A fitted model's guesses for known or invented materials.

Within ML-HSE06 + SOC, the junction between Zn₀.₁₂₅Cd₀.₈₇₅S₀.₈₇₅Te₀.₁₂₅ and In₀.₇₅Al₀.₂₅As₀.₀₆₂₅P₀.₉₃₇₅ grown on GaAs(001) (remark: this method failed a lab check) is found to have an electron barrier from the first layer into the second of 0.66 eV.